| formula | space group | theory | static k value |
|---|---|---|---|
| MgO3Si | P-1 | ML-DFT (r2SCAN) | 6.44 |
| LiO2Y | I4_1/amd | ML-r2SCAN+U and HSE06 | 23.5 |
| ErIS | Immm | ML-r2SCAN and r2SCAN+rVV10 | 9.4 |
| Li6O6RbSb | R-3m | ML-r2SCAN and HSE06 | 8.5 |
| CaO2Zn | R-3m | ML-HSEsol | 22.7 |
| ordered ZnTe0.2S0.8 | Ia-3d | ML-r2SCANh | 13.2 |
| O2Sr | C2/c | ML-DFT (r2SCAN) | 9.1 |
| O7V3Zn | Cc | ML-hybrid DFT (HSE06) | 19.8 |